VZnAgO4 (space group P2_1/c) / ML-r2SCAN / static dielectric constant: 9.6